Estimates for ideal, clean interfaces

Q: What does ML-r2SCAN+rVV10 give for cubic antiperovskite Na$_3$OCl (100) grown on orthorhombic Te$_2$SO$_7$ (010)?
A: The work of interfacial separation is 0.6 J/m2.

Q: What does ML-r2SCAN+rVV10 give for the CoAl (110)–RhSi (110) (FeSi structure) interface (remark: this method has passed no lab check, and failed one on pairs that react)?
A: The work of separation (WoS) is 3.3 J/m2.